Estimates for ideal, clean interfaces

ML-predicted r2SCAN+rVV10 run on cubic NbN(100) covered by ErMg(110) finished: work of separation = 2.71 J/m²
ML-predicted r2SCAN+rVV10 run on P63/mmc Ta3AlC2(0001) on R-3m KYS2(0001) (remark: this method failed a lab check: work of separation) finished: work of separation = 0.44 J/m²
ML-predicted r2SCAN+rVV10 run on Pnma Pd3B(110) on Ccce AuSn4(010) finished: work of separation = 2.11 J/m²
ML-predicted r2SCAN+rVV10 run on Pmn21 Ag3PS4(100) on Pnma SrY2O4(001) finished: work of separation = 0.79 J/m²
ML-predicted r2SCAN+rVV10 run on I4/m Hf5Te4(100) on Pnma IrSi(011) finished: work of separation = 1.54 J/m²
ML-predicted r2SCAN+rVV10 run on BaSe(100) covered by NbB2(10-11) (remark: this method failed a lab check: work of separation) finished: work of separation = 0.77 J/m²
ML-predicted r2SCAN+rVV10 run on Sn(110) covered by NiB(010) finished: work of separation = 1.75 J/m²
ML-predicted r2SCAN+rVV10 run on GaSe(0001) [P6_3/mmc] covered by TiTc(110) (remark: this method failed a lab check: work of separation) finished: work of separation = 1.13 J/m²
ML-predicted r2SCAN+rVV10 run on Fd-3m PrMg2(100) on P63/mmc Mg(10-10) finished: work of separation = 1.58 J/m²
ML-predicted r2SCAN+rVV10 run on TaB2(10-11) covered by LaCuO3(11-20) finished: work of separation = 3.14 J/m²
ML-predicted r2SCAN+rVV10 run on Fm-3m LaN(100) on Pca21 PtGeSe(010) finished: work of separation = 0.93 J/m²
ML-predicted r2SCAN+rVV10 run on cubic HfO2(111) covered by SnSe(010) [Cmcm] finished: work of separation = 0.43 J/m²
ML-predicted r2SCAN+rVV10 run on GeAsSe(001) covered by α-W(110) (remark: this method failed a lab check: work of separation) finished: work of separation = 1.77 J/m²
ML-predicted r2SCAN+rVV10 run on Fm-3m Cu(110) on Pnma Sr2Ge(100) (remark: this method failed a lab check: work of separation) finished: work of separation = 1.72 J/m²
ML-predicted r2SCAN+rVV10 run on Cmcm ZrTe5(010) on P63/mmc Ta2GaC(0001) finished: work of separation = 1.94 J/m²
ML-predicted r2SCAN+rVV10 run on Pnma Ni2Si(101) on P-3m1 Ge2As2Te5(0001) (remark: this method failed a lab check: work of separation) finished: work of separation = 1.34 J/m²
ML-predicted r2SCAN+rVV10 run on PrHg(110) covered by Y3Ge5(001) finished: work of separation = 1.76 J/m²
ML-predicted r2SCAN+rVV10 run on BiCuS2(001) covered by MnPt(001) (remark: this method failed a lab check: work of separation) finished: work of separation = 2.31 J/m²
ML-predicted r2SCAN+rVV10 run on Ni3N(0001) covered by Cd(0001) finished: work of separation = 2.69 J/m²
ML-predicted r2SCAN+rVV10 run on P63/mmc K3Bi(0001) on P-3m1 SnS2(0001) finished: work of separation = 0.58 J/m²
ML-predicted r2SCAN+rVV10 run on P63/mmc Ti(0001) on Fd-3m MgSc2S4(100) (remark: this method failed a lab check: work of separation) finished: work of separation = 2.28 J/m²
ML-predicted r2SCAN+rVV10 run on Mg(0001) covered by Cu2SnTe3(101) finished: work of separation = 0.91 J/m²
ML-predicted r2SCAN+rVV10 run on BeO(0001)B covered by FePd(101) (remark: this method failed a lab check: work of separation) finished: work of separation = 1.28 J/m²
ML-predicted r2SCAN+rVV10 run on Zr5Al3C(0001) covered by PdTe(0001) finished: work of separation = 3.64 J/m²
ML-predicted r2SCAN+rVV10 run on Ru5Si3(100) covered by WSi2(101) finished: work of separation = 4.8 J/m²
ML-predicted r2SCAN+rVV10 run on NiTiO3(10-11) covered by ZnO(10-10) finished: work of separation = 1.67 J/m²
ML-predicted r2SCAN+rVV10 run on Au(111) on Hf-ended SrHfO3(010) (remark: this method failed a lab check: a work of adhesion's change between two substrates) finished: work of separation = 1 J/m²
ML-predicted r2SCAN+rVV10 run on SrMg2N2(10-11) covered by Ru(0001) (remark: this method failed a lab check: work of separation) finished: work of separation = 1.63 J/m²
ML-predicted r2SCAN+rVV10 run on CuAl2(211) covered by PrMg2(110) finished: work of separation = 2.42 J/m²
ML-predicted r2SCAN+rVV10 run on TaAs2(20-1) covered by NbIr(100) finished: work of separation = 3.27 J/m²
ML-predicted r2SCAN+rVV10 run on tetragonal MoO2(101) covered by Pd4Se(110) finished: work of separation = 2.16 J/m²
ML-predicted r2SCAN+rVV10 run on CuBr(111)A covered by BeTe(111)A finished: work of separation = 1.15 J/m²